Machine-learning estimates for known or invented materials.

When VOF (P41212) is calculated with ML-r²SCAN+U, the hole mass is 7.0 m_e. When Ca4Mg8Sc2SnPb9 (P1) is calculated with ML-DFT (r2SCAN), the plasma frequency is 1.73 eV. We ran an ML model of a dielectric-dependent hybrid + spin-orbit coupling on the β-(In0.125Ga0.875)2O3–β-Al1.25In0.5Ga0.25O3 heterointerface on β-Ga2O3(001) (remark: this method failed a lab check) and found that its electron barrier from the first layer into the second is 0.59 eV. When amorphous Si80Al20 oxynitride with 10% N is calculated with ML-r²SCAN+rVV10 (remark: a learned potential made the glass), the Young's modulus is 90 GPa. When Zn6Cd6Te3PbS12 (P-1) is calculated with ML-r²SCAN+rVV10, the bulk modulus is 55 GPa. When AlAs0.875P0.125/In0.8125Al0.1875P on InP(001) is calculated with ML-HSE06 + spin-orbit coupling (remark: this method failed a lab check), the electron barrier from the first layer into the second is -0.02 eV. We ran ML-r²SCAN+rVV10 with HSE06 band edges on single-layer TiS3 supported on PdTe2 (remark: this method failed a lab check) and found that its electron barrier is 0.34 eV. When CdZn3 (P63/mmc) is calculated with ML-r²SCAN+rVV10, the shear modulus is 28.4 GPa.